Estimates, from a fitted model

Columns: ML-estimated bulk modulus [GPa]; ML-estimated atomic volume [Å³]; ML-estimated formation enthalpy [eV/atom]
Br<sub>4</sub>Pb 11.3 36.1 -0.56
orthorhombic rhodium indium sulfide Rh<sub>1.5</sub>In<sub>0.5</sub>S<sub>3</sub> (#60) 117 17.16 -0.58
cubic mercury magnesium telluride Hg<sub>0.89</sub>Mg<sub>0.11</sub>Te (#216) 41.9 33.3 -0.25
tin terbium oxide SnTb2O5 (P21/c) 142 13.93 -3.20
Gd2Hf2S7 83 21.5 -2.05
Li<sub>2</sub>S<sub>7</sub>SeSn<sub>6</sub> 33.6 23.5 -0.67
lithium cerium silicide Li<sub>4</sub>Ce<sub>3</sub>Si<sub>4</sub> 57 20.3 -0.60
ordered CoTe<sub>0.5</sub>Se<sub>0.5</sub> 71 17.26 -0.25
iron mercury oxide FeHgO<sub>2</sub> 97 13.74 -1.07
Eu-Mg-Tl compound EuMg<sub>1.25</sub>Tl<sub>0.75</sub> 31.2 29.5 -0.36
barium cobalt nickel arsenide BaCo<sub>1.02</sub>Ni<sub>0.98</sub>As<sub>2</sub> 68 19.88 -0.67
Pr<sub>2</sub>Xe 30.8 34.4 -0.64
tetragonal La-Bi-Ru compound LaBi<sub>2</sub>Ru<sub>2</sub> (#139) 83 22.9 -0.33
Ti-Nb-Ta-Al compound Ti<sub>0.41</sub>Nb<sub>0.41</sub>Ta<sub>0.1</sub>Al<sub>1.08</sub> 133 16.39 -0.41
Ta-Tl compound Ta<sub>3</sub>Tl 171 18.58 0.09
mercury selenide HgSe<sub>2</sub> 46.7 25.3 -0.15
cobalt dihydride 145 5.79 0.03
ZnH 49.4 10.47 0.01
GeS<sub>4</sub>Sb<sub>2</sub> 26.6 24.2 -0.31
NiC6 176 8.48 0.28
platinum oxide Pt<sub>23</sub>O<sub>6</sub> 239 14.14 -0.05
potassium lanthanum sodium oxide K<sub>0.75</sub>LaNa<sub>0.25</sub>O<sub>2</sub> 69 17.90 -2.94
ErAsO<sub>4</sub> 144 12.83 -2.72
Sc<sub>6</sub>SO<sub>12</sub> 164 11.49 -3.46
rubidium aluminum phosphide Rb<sub>2</sub>AlP 18.1 34.3 -0.37
Li2Nd 20.6 26.2 -0.02
Y2Al4O9 188 10.67 -3.65
Y<sub>2</sub>GeSeO<sub>6</sub> 112 13.47 -2.68
Ca(GaH<sub>4</sub>)<sub>2</sub> 16.4 12.76 -0.13
palladium copper oxide PdCuO<sub>2</sub> 156 11.42 -0.74
CaPd(SeO<sub>3</sub>)<sub>2</sub> 38.5 15.02 -1.47
manganese vanadium silicide MnV<sub>2</sub>Si 182 12.55 -0.46